C9H9N5F (space group P-1) was studied in ML-r²SCAN+rVV10, where its predicted least direct gap equals 3.49 eV.
C$_{7}$H$_{8}$Cl$_{3}$N (space group R3m) was studied in ML-r²SCAN+rVV10, where its predicted least direct gap equals 3.69 eV.
Hf2N2S (space group Immm) was studied in ML-HSE06, where its predicted least direct gap equals 3.39 eV.
IrS$_{3}$Sc (space group Pnma) was studied in ML-HSE06, where its predicted least direct gap equals 1.91 eV.
Rh2(SeO4)3 (space group R-3) was studied in ML-HSE06, where its predicted least direct gap equals 3.37 eV.
Within ML-r²SCAN+U, Cs2MgO(P2O7) (space group Pnma) is found to have a predicted least direct gap of 4.67 eV.
Within ML-r²SCAN+rVV10, GeMgS$_{4}$Sr (space group Fdd2) is found to have a predicted least direct gap of 3.05 eV.
Within ML-r2SCAN, Sm2InScO6 (space group P21/c) (remark: 4f levels left out) is found to have a predicted least direct gap of 4.81 eV.
Fr$_{2}$S$_{9}$Se$_{2}$Te$_{6}$ (space group P2$_{1}$) was studied in ML-HSE06+D3, where its predicted least direct gap equals 1.93 eV.
Within ML-HSE06, Cs$_{2}$O$_{8}$P$_{2}$Ti (space group Pnma) is found to have a predicted least direct gap of 5.46 eV.
Within ML-r2SCAN, KYC8O8 (space group P4/mcc) is found to have a predicted least direct gap of 2.79 eV.
BPS$_{3}$Te (space group P1) was studied in ML-r²SCAN+rVV10, where its predicted least direct gap equals 1.60 eV.
Within ML-r2SCAN, Al$_{3}$BC$_{3}$ (space group P6$_{3}$cm) is found to have a predicted least direct gap of 2.34 eV.
Within ML-HSE06, La$_{2}$O$_{5}$Ti (space group Cmc2$_{1}$) is found to have a predicted least direct gap of 5.05 eV.
CaMnSe2 (space group R-3m) was studied in ML-HSE06, where its predicted least direct gap equals 3.01 eV.
BeNd$_{2}$RaTe$_{5}$ (space group P2$_{1}$/c) was studied in ML-r2SCAN (remark: 4f levels left out), where its predicted least direct gap equals 1.19 eV.
Within ML-r²SCAN+rVV10, C4H16Cl4CuP2O2 (space group C2/c) is found to have a predicted least direct gap of 1.56 eV.
Within ML-r²SCAN+rVV10, platinum(III) bromide (space group Fddd) is found to have a predicted least direct gap of 0.68 eV.
LiAg2VS4 (space group I-42m) was studied in ML-HSE06, where its predicted least direct gap equals 1.77 eV.
Within ML-HSE06, GaSe$_{8}$TiV$_{3}$ (space group I4$_{1}$/acd) is found to have a predicted least direct gap of 0.99 eV.
Br$_{2}$Ca$_{2}$NO$_{12}$Ti$_{3}$V (space group P$\bar{1}$) was studied in ML-HSE06, where its predicted least direct gap equals 3.51 eV.
Ag3AsO3 (space group R3c) was studied in ML-r2SCAN, where its predicted least direct gap equals 1.60 eV.
NaCa2ReN4 (space group Pmn21) was studied in ML-r²SCANh, where its predicted least direct gap equals 3.95 eV.
Within ML-r²SCAN+rVV10, Bi$_{2}$Cu$_{3}$Ge$_{2}$Nb$_{3}$S$_{13}$Se$_{12}$ (space group P$\bar{4}$2m) is found to have a predicted least direct gap of 0.96 eV.
Within ML-r²SCAN+rVV10, NOPZr$_{2}$ (space group Pnnm) is found to have a predicted least direct gap of 0.55 eV.
Within ML-r2SCAN, Ba2CeAg5Se6 (space group C2/m) is found to have a predicted least direct gap of 0.78 eV.
K2LiAsS4 (space group P1) was studied in ML-r²SCAN+rVV10, where its predicted least direct gap equals 2.39 eV.
Within ML-r²SCAN+U, Ba2BiTaO6 (space group C2/c) is found to have a predicted least direct gap of 2.92 eV.
BGaHfO$_{5}$ (space group P2$_{1}$/c) was studied in ML-r²SCANh, where its predicted least direct gap equals 5.98 eV.
Within ML-HSE06, CuHK$_{2}$Se$_{4}$Ti$_{2}$ (space group P$\bar{1}$) is found to have a predicted least direct gap of 1.47 eV.
Within ML-r²SCANh, CdSb$_{4}$Si$_{2}$Zn (space group C2) is found to have a predicted least direct gap of 1.18 eV.
CaFe2O4-type BaDy$_{2}$S$_{4}$ was studied in ML-HSE06 (remark: 4f levels left out), where its predicted least direct gap equals 2.60 eV.